# Predictions of a model fitted to DFT (not calculations)

With ML-r2SCAN+rVV10 and r2SCAN, we obtain for ordered YIn0.5Ga0.5Ag2Se4 (P1) a largest longitudinal d of 10.0 pC/N.

With ML-r2SCAN+U and HSE06, we obtain for ordered Ba0.5Ca0.5Fe2F8 (Cc) a largest longitudinal d of 3.5 pC/N.

Calculations on MnSN2 (Pna2_1) with ML-r2SCAN and HSE06 yield a largest longitudinal d of 5.9 pC/N.

Calculations on V6Ni6O17 (P4_2) with ML-r2SCAN+U and HSE06 yield a largest longitudinal d of 1.9 pC/N.

Calculations on H27C27N5O4 (R32) with ML-r2SCAN yield a largest longitudinal d of 3.3 pC/N.

Calculations on Y6ZnSi2S14 (P3) with ML-r2SCAN+rVV10 and r2SCAN yield a largest longitudinal d of 55.4 pC/N.

With ML-r2SCAN, we obtain for KBi(SCN)4 (P2_12_12) a largest longitudinal d of 4.1 pC/N.

With ML-r2SCAN and HSE06, we obtain for ZnGa2SeS3 (P1) a largest longitudinal d of 1.7 pC/N.

Calculations on ordered LiSn0.5Si0.5O2 (Pmn2_1) with ML-r2SCAN+U and HSE06 yield a largest longitudinal d of 10.8 pC/N.

With ML-r2SCAN+rVV10 and r2SCAN, we obtain for Au2B2Se3S (P1) a largest longitudinal d of 7.1 pC/N.

With ML-r2SCAN+U and HSE06, we obtain for Pt7TaO16 (P1) a largest longitudinal d of 3.3 pC/N.

With ML-r2SCAN+rVV10 and r2SCAN, we obtain for Sc2Te2S (R3m) a largest longitudinal d of 11.7 pC/N.

Calculations on La4TiSn2O12 (P1) with ML-r2SCAN and HSE06 yield a largest longitudinal d of 13.7 pC/N.

Calculations on ordered CdSn0.5Si0.5P2 (I-4) with ML-r2SCAN yield a largest longitudinal d of 1.3 pC/N.

Calculations on Be2ZnSiTe2S2 (Fmm2) with ML-r2SCAN yield a largest longitudinal d of 2.0 pC/N.

With ML-r2SCAN+rVV10 and r2SCAN, we obtain for Sr2CaAs2 (Cmc2_1) a largest longitudinal d of 7.5 pC/N.